# Approximate values from a learned model for materials that may not exist

ML-HSE06+SOC gives InAs/In0.375Al0.625As0.5Sb0.5 on InP(001) (remark: this method failed a lab check) a ΔE_c (In0.375Al0.625As0.5Sb0.5 relative to InAs) of 1.13 eV.
ML-r2SCAN+rVV10 with HSE06 band edges predicts that a TiC(100) contact to monolayer BiOCl (remark: this method failed a lab check) has an n-type Schottky barrier height of -0.08 eV.